Predictions of a model fitted to DFT for real and hypothetical materials (not first-principles results):

We ran ML-r2SCAN on Ba6LuAl3Bi2O15 (Cmc21) (at 300 K) and found that its tunnelling percent of conductivity is 36.1.

We ran ML-r2SCAN on SmY2Bi2ClO7 (P-1) (at 300 K) and found that its tunnelling percent of conductivity is 19.5.

We ran ML-r2SCAN on hexagonal AlMnGd3Te7 (No. 173) (at 300 kelvin) and found that its tunnelling percent of conductivity is 16.1.

We ran ML-r2SCAN on La3BiO3 (C2/m) (at 300 K) and found that its tunnelling percent of conductivity is 9.1.

We ran ML-r2SCAN+U on monoclinic NiBaFr2F6 (No. 4) (at 300 kelvin) and found that its tunnelling percent of conductivity is 27.0.

We ran ML-r2SCAN on trigonal Dy2CF2 (No. 164) (at 300 kelvin) and found that its tunnelling percent of conductivity is 3.1.

We ran ML-r2SCAN on monoclinic Ga10In5Se9N9 (No. 15) (at 300 kelvin) and found that its tunnelling percent of conductivity is 4.2.

We ran ML-r2SCAN+rVV10 on monoclinic Tc2MoP12 (No. 15) (at 300 kelvin) and found that its tunnelling percent of conductivity is 1.0.

We ran ML-r2SCAN+U on cubic Ni3Mn4O7 (No. 216) (at 300 kelvin) and found that its tunnelling percent of conductivity is 3.4.

When tetragonal CoInN2 (No. 122) (at 300 kelvin) is calculated with ML-r2SCAN, the tunnelling percent of conductivity is 0.5.

When hexagonal HgVO3 (No. 193) (at 300 kelvin) is calculated with ML-r2SCAN, the tunnelling percent of conductivity is 8.0.

We ran ML-r2SCAN on tetragonal MoZnMg2N4 (No. 121) (at 300 kelvin) and found that its tunnelling percent of conductivity is 0.6.

When orthorhombic MgSiAsP (No. 24) (at 300 kelvin) is calculated with ML-r2SCAN, the tunnelling percent of conductivity is 0.7.

We ran ML-r2SCAN+rVV10 on trigonal ZnMgBaP2 (No. 156) (at 300 kelvin) and found that its tunnelling percent of conductivity is 3.4.

We ran ML-r2SCAN on Ba7Rh(BO3)6 (R-3) (at 300 K) and found that its tunnelling percent of conductivity is 24.6.

We ran ML-r2SCAN+U on monoclinic Co2GeO4 (No. 10) (at 300 kelvin) and found that its tunnelling percent of conductivity is 2.5.

We ran ML-r2SCAN+U on triclinic AlAsO4 (No. 2) (at 300 kelvin) and found that its tunnelling percent of conductivity is 4.1.

We ran ML-r2SCAN on orthorhombic Ni4O9As2 (No. 62) (at 300 kelvin) and found that its tunnelling percent of conductivity is 9.1.

We ran ML-r2SCAN on monoclinic MnSr5P4 (No. 8) (at 300 kelvin) and found that its tunnelling percent of conductivity is 14.5.

We ran ML-r2SCAN+U on monoclinic SrCrBr4 (No. 15) (at 300 kelvin) and found that its tunnelling percent of conductivity is 21.3.

We ran ML-r2SCAN on monoclinic InK3H6 (No. 14) (at 300 kelvin) and found that its tunnelling percent of conductivity is 26.3.

When monoclinic YPSe4 (No. 14) (at 300 kelvin) is calculated with ML-r2SCAN, the tunnelling percent of conductivity is 13.6.

When tetragonal Cd4MgSe5 (No. 82) (at 300 kelvin) is calculated with ML-r2SCAN, the tunnelling percent of conductivity is 2.9.

We ran ML-r2SCAN+U on tetragonal VPaScO6 (No. 102) (at 300 kelvin) and found that its tunnelling percent of conductivity is 14.2.

We ran ML-r2SCAN on monoclinic MoMgO4 (No. 13) (at 300 kelvin) and found that its tunnelling percent of conductivity is 7.1.

When La3AgO6 (P2/m) (at 300 K) is calculated with ML-r2SCAN, the tunnelling percent of conductivity is 8.1.

When tetragonal WMgO4 (No. 88) (at 300 kelvin) is calculated with ML-r2SCAN, the tunnelling percent of conductivity is 17.6.

We ran ML-r2SCAN on hexagonal OB2 (No. 191) (at 300 kelvin) and found that its tunnelling percent of conductivity is 0.2.

We ran ML-r2SCAN+U on monoclinic MgMn3P4O14 (No. 14) (at 300 kelvin) and found that its tunnelling percent of conductivity is 21.3.

We ran ML-r2SCAN+rVV10 on triclinic Ag2AsPS4 (No. 1) (at 300 kelvin) and found that its tunnelling percent of conductivity is 12.6.

We ran ML-r2SCAN on orthorhombic BAlN2 (No. 26) (at 300 kelvin) and found that its tunnelling percent of conductivity is 0.0.

We ran ML-r2SCAN on monoclinic PuPdCd2O6 (No. 8) (at 300 kelvin) and found that its tunnelling percent of conductivity is 8.5.